Calculated results with some random noise added

GaN, C$_{N}$-B$_{Ga}$ associate
functional: approximate DFT-HSE06
E$_{bind}$ (positive means attraction) for B$_{Ga}^{×}$ + C$_{N}$′ -> (B$_{Ga}$–C$_{N}$)′: 0.48 eV

AlN, Mg$_{Al}$-C$_{N}$ associate
functional: approximate DFT-HSE06
E$_{bind}$ (positive means attraction) for Fermi energy at the conduction band edge: -0.97 eV

beta-Ga$_2$O$_3$ (space group C2/m), Vac$_{Ga}$-Ca$_{Ga}$ associate
functional: approximate DFT-HSE06
remark: Ca_Ga–v_Ga(0) can rearrange into a lower defect; Ca_Ga–v_Ga can rearrange into a lower defect
transition level ε(1-/0) measured down from the CBM: 2.56 eV

ZrO2 (space group P21/c), Hf migration by the vacancy mechanism, monoclinic, on Zr's site, paired with a vacancy of Zr, charge -4
functional: approximate DFT-r2SCAN
E$_{mig}$ along [0 0 1]: 2.67 eV